A fitted model's guesses for known or invented materials (not calculations)

Q: What does ML-HSE06 give for substitutional I on the O site (I$_{O}$) in RbNa$_{2}$BO$_{3}$ (space group Pmmn, no. 59) (remark: further charges may be stable)?
A: The (+1/0) defect level above the top of the valence band is 3.82 eV.

Q: What does ML-r2SCAN with HSE06 band edges give for substitutional Sr on the Ca site (Sr$_{Ca}$) in langbeinite-type K$_{2}$Ca$_{2}$(SO$_{4}$)$_{3}$ (space group P2$_{1}$3, no. 198) (remark: further charges may be stable)?
A: The (0/-1) defect level above the top of the valence band is 7.00 eV.

Q: What does ML-r2SCAN+rVV10 give for Nb2SiSe4 (space group P21/c)?
A: The formation energy per atom is -0.92 eV per atom.

Q: What does ML-r2SCAN with hybrid band edges give for amorphous Hf0.8Si0.2O2 on 3C-SiC (remark: a learned potential made the glass; this method failed a lab check)?
A: The conduction-edge offset (Hf$_{0.8}$Si$_{0.2}$O$_{2}$ relative to 3C-SiC) is 2.58 eV.

Task: estimate the ML-r2SCAN+rVV10 result for the PbSe(100)/TiN(100) interface (remark: this method failed a lab check).
Answer: W$_{sep}$ 0.78 J/m²

Task: estimate the ML-r2SCAN result for Ca$_{4}$Ag (space group I-42d, no. 122).
Answer: resistivity ρ at 300 K 23.3 μΩ cm

Q: What does ML-r2SCAN give for ZrCrP$_{4}$ (space group Immm, no. 71)?
A: The shear elastic modulus is 92 GPa.

Q: What does ML-r2SCAN+rVV10 give for MgSe (space group F-43m)?
A: The directionally averaged lattice thermal conductivity κ$_{l}$ at 300 K for a monoisotopic composition (Peierls–Boltzmann equation, r2SCAN) is 29.3 W m⁻¹ K⁻¹.

Q: What does ML-r2SCAN give for the Sb$_{2}$O$_{2}$F$_{3}$ (001) surface (space group C2/c, no. 15) (from the bulk band edges)?
A: The E$_{vac}$ − E$_{VBM}$ is 6.69 eV.

Q: What does an ML model of the study of adsorption in HSE06 (starting from r2SCAN's structures) give for the (10-10) surface of Mg2Mn3O8 (space group P63mc)?
A: The adsorption energy E$_{ads}$ of H at the HSE06 level is -1.41 eV.

Q: What does ML-r2SCAN give for CuGaAl$_{4}$Se$_{8}$ (space group P-42m, no. 111) (absolute temperature 300 K)?
A: The isotopically pure κ$_{ph}$ is 6.3 W m⁻¹ K⁻¹.

Task: estimate the ML-r2SCAN with HSE06's shift result for amorphous B65Si19Y16 oxide (remark: a learned potential made the glass; this method failed a lab check).
Answer: estimated band gap energy by the Tauc method 6.89 eV

Task: estimate the ML-HSE06 with spin–orbit coupling result for In0.375Ga0.625P/Zn0.3125Mg0.6875S0.8125Te0.1875 on In0.4375Ga0.5625As(001) (remark: this method failed a lab check).
Answer: valence band lineup (In$_{0.375}$Ga$_{0.625}$P measured from Zn$_{0.3125}$Mg$_{0.6875}$S$_{0.8125}$Te$_{0.1875}$) 0.86 eV

Task: estimate the ML-r2SCAN+rVV10 result for amorphous ZrO$_{2}$/Ta$_{2}$O$_{5}$-doped TiO$_{2}$ (20.5 mol% ZrO$_{2}$ and 2.6 mol% Ta$_{2}$O$_{5}$) (remark: a learned potential made the glass).
Answer: Young modulus 126 GPa

Task: estimate the ML-r2SCAN with HSE06 band edges result for a Rb antisite on the Er site (Rb$_{Er}$) in RbErO$_{2}$ (space group R-3m, no. 166) (at the allowed chemical potentials that minimize its formation energy) (remark: further charges may be stable).
Answer: energy of defect formation with the Fermi level at the gap centre 0.58 eV

Task: estimate the ML-r2SCAN+rVV10 result for the (110) surface plane of rubidium uranium selenide Rb4USe4 (space group P4_2/nmc).
Answer: E$_{vac}$ − E$_{VBM}$ 3.00 eV

Task: estimate the ML-r2SCAN+rVV10 with HSE06 band edges result for P63/mmc MoS2(0001) on R-3m RbLuS2(0001).
Answer: valence band lineup (MoS$_{2}$ measured from RbLuS$_{2}$) -0.80 eV

Task: estimate the ML-r2SCAN with HSE06 band edges result for 3C-SiC(001) covered by Lu$_{5}$Si$_{3}$ (remark: this method failed a lab check).
Answer: Schottky barrier height for electrons 0.34 eV

Q: What does ML-r2SCAN+rVV10 give for amorphous Ge$_{37}$Se$_{23}$Si$_{25}$Te$_{15}$ (remark: a learned potential made the glass)?
A: The Young modulus is 42.5 GPa.

Task: estimate the ML-r2SCAN with hybrid band edges result for GaN covered by a-B$_{0.6}$Ta$_{0.4}$O$_{1.9}$ (remark: a learned potential made the glass; this method failed a lab check).
Answer: conduction-edge offset (B$_{0.6}$Ta$_{0.4}$O$_{1.9}$ relative to GaN) 1.90 eV

Task: estimate the ML-r2SCAN result for Na$_{4}$AuTl (space group Fmmm, no. 69).
Answer: shear elastic modulus 7.9 GPa

Task: estimate the ML-r2SCAN result for RuGa$_{3}$ (space group P4$_{2}$/mnm, no. 136).
Answer: average electron effective mass 0.85 m_e

Task: estimate the ML-r2SCAN+rVV10 result for a film of V(110) on rutile-structured RuO$_{2}$(101) (remark: this method failed a lab check).
Answer: W$_{sep}$ 5.59 J/m²

Task: estimate the ML-r2SCAN+rVV10 result for ZnH$_{6}$CBrN$_{5}$ (space group P-1, no. 2).
Answer: m$_{h}$* 5.5 m_e

Task: estimate the ML-r2SCAN result for a single silver impurity atom in Mo.
Answer: E$_{sol}$ relative to the pure solute element 1.98 eV

Q: What does ML-r2SCAN+rVV10 give for ClRh3Bi8 (space group C2/m)?
A: The unscreened plasma frequency is 2.96 eV.

Q: What does ML-HSE06 give for C14H12N4O3S (space group P21)?
A: The estimated bandgap energy is 3.29 eV.

Task: estimate the ML-r2SCAN+U result for Na$_{2}$Mn$_{4}$Cu$_{3}$O$_{12}$ (space group P-1, no. 2).
Answer: formation energy per atom -1.59 eV per atom

Q: What does ML-r2SCAN+rVV10 give for a film of Au(001) on M′-fergusonite-structured YTaO$_{4}$(−111) (remark: this method failed a lab check)?
A: The W$_{sep}$ is 0.65 J/m².

Task: estimate the ML-r2SCAN result for La$_{12}$MgZn$_{5}$NiSn$_{5}$ (space group Cmmm, no. 65).
Answer: unscreened plasma frequency 1.82 eV

Q: What does ML-PBEsol give for a neutral N monovacancy (V$_{N}$) in Au$_{2}$Al$_{7}$N$_{7}$ (space group P3m1, no. 156) (N-rich)?
A: The energy of formation is 3.52 eV.

Task: estimate the ML-r2SCAN+rVV10 result for the Au$_{5}$Sb$_{8}$ (211) surface (space group F-43m, no. 216).
Answer: surface energy γ 0.57 J/m²